Learned estimates of DFT results (not first-principles results)

ML-DFT-r2SCAN gives amorphous In<sub>0.42</sub>Zn<sub>0.31</sub>Zr<sub>0.18</sub>Hf<sub>0.09</sub>O<sub>1.48</sub> (remark: a learned potential made the glass) a static dielectric constant of 17.6.
ML-DFT-r2SCAN predicts that Ba<sub>4</sub>Sr<sub>3</sub>Ag (space group P4/mmm) has a bulk modulus of 11.8 GPa.
ML-DFT-r2SCAN predicts that a (10-10) slab of magnesium oxide (MgO) (space group P6<sub>3</sub>mc) has an ionization potential of 5.55 eV.
ML-DFT-r2SCAN predicts that UScNi<sub>6</sub> (space group P-6m2) has a bulk modulus of 172 GPa.
ML-DFT-r2SCAN predicts that Ni<sub>3</sub>Ge<sub>2</sub> (space group R-3m) has a shear modulus of 73 GPa.
ML-r2SCAN+rVV10 predicts that niobium carbide (110) with a titanium(0001) overlayer (remark: this method failed a lab check) has a work of separation of 5.63 J/m².
ML-DFT-r2SCAN gives ScClF6 (space group P-4m2) a hole mass of 7.2 m_e.
ML-HSE06 on a learned potential's paths predicts that Sr diffusion via vacancies in LiSr<sub>3</sub>Be<sub>3</sub>(BO<sub>3</sub>)<sub>3</sub>F<sub>4</sub> (space group R3m) (ion charge: 1, path: the easiest) has a migration barrier of 1.65 eV.
ML-r2SCAN+rVV10 predicts that AlCo<sub>2</sub>Te<sub>24</sub>Pd<sub>9</sub> (space group C2/m) has a bulk modulus of 55 GPa.
ML-DFT-r2SCAN predicts that MnGaGe (space group P4/nmm) (remark: without LO-TO splitting) has a highest zone-center phonon frequency of 257 cm⁻¹.
ML-DFT-r2SCAN predicts that the amorphous SiO<sub>2</sub>/HfO<sub>2</sub> interface modified by an oxide layer of 75 at.% Li and 25 at.% Ce on a cation basis (remark: a learned potential made the glass; this method failed a lab check; the HfO2 is largely crystalline) has a threshold shift of -0.840 V.
ML-r2SCAN+rVV10 gives PbNbO<sub>3</sub>F (space group P2<sub>1</sub>/c) (at 300 K) an isotopically pure lattice thermal conductivity of 1.39 W/(m K).
ML-r2SCAN+rVV10 with HSE06 band edges predicts that P-62m Pt2Ge(10-10) on Imma Zn2SnO4(001) [spinel (100)] (remark: this method failed a lab check) has an electron barrier of 0.49 eV.
ML-r2SCAN+rVV10 predicts that Be(0001) on MgF2(100) (rutile structure) (remark: this method failed a lab check) has a work of separation of 0.19 J/m².
ML-DFT-r2SCAN predicts that Nb<sub>6</sub>Sn<sub>5</sub>Bi (space group P31m) has a plasma energy in r2SCAN of 2.41 eV.
ML-r2SCAN with HSE06's shift gives amorphous B75Si14P11 oxide (remark: a learned potential made the glass; this method failed a lab check) an estimated Tauc gap of 7.84 eV.
ML-r2SCAN+rVV10 gives a (1 -1 0) slab of C<sub>9</sub>H<sub>14</sub>N<sub>4</sub>O (space group P-1) a surface energy of 0.13 J/m².
ML-r2SCAN+rVV10 predicts that Mg3BiN (space group P63/mmc) has a bulk modulus of 71 GPa.
ML-r2SCAN with HSE06 band edges predicts that interstitial N in CaMn2N2 (space group P-3m1) (remark: further charges may be stable) has a transition level above valence band (0/-1) of 1.00 eV.
ML-DFT-r2SCAN predicts that a (0 1 0) slab of Mg<sub>3</sub>Ge<sub>5</sub>Re<sub>4</sub>O<sub>6</sub>N<sub>10</sub> (space group Cm) has an ionization potential of 4.93 eV.
ML-DFT-r2SCAN predicts that a (1 1 1) slab of Ti<sub>3</sub>Ru<sub>7</sub> (space group C2/m) has a work function of 4.22 eV.
an ML model of a dielectric-dependent hybrid + spin-orbit coupling gives the K<sub>x</sub>Na<sub>1−x</sub>TaO<sub>3</sub> (x = 0.5)–potassium metaantimonate heterointerface, strained to Ba<sub>0.5</sub>Pb<sub>0.5</sub>TiO<sub>3</sub> (001) (remark: this method failed a lab check) an electron barrier from the first layer into the second of -2.66 eV.
ML-r2SCAN+U gives RbNa<sub>2</sub>UO<sub>6</sub> (space group R3) a formation energy of -2.27 eV per atom.
ML-DFT-r2SCAN gives a (01-15) slab of SrCu<sub>4</sub>O<sub>4</sub> (space group R-3m) a surface energy of 0.60 J/m².